Machine-learning estimates, not calculations

formula; space group; system; functional; remark; result
monoclinic HfO2; P21/c; nearest-neighbour configuration of substitutional I on the O site and a single Nb atom replacing Hf; ML-HSE06; shallow levels aren't counted; +6/+4 ionization level above the VBM 0.24 eV
zinc-blende AlAs; -; single Ga atom replacing As paired with interstitial Ni at nearest-neighbour distance; ML-estimated HSE06; -; energy gain upon Ga_As(0) + Ni_i(+1) → Ga_As–Ni_i(+1) 0.91 eV
4H-SiC; -; one F atom in an interstitial position immediately neighbouring Zn occupying one C site; ML-predicted HSE06; -; fixed-charge binding energy (q = -2) 0.41 eV
cubic diamond (C); -; one N atom in place of a host C atom and the Na interstitial on neighbouring sites; estimated HSE06; -; energy gain upon N_C(+1) + Na_i(+1) → N_C–Na_i(+2) -1.13 eV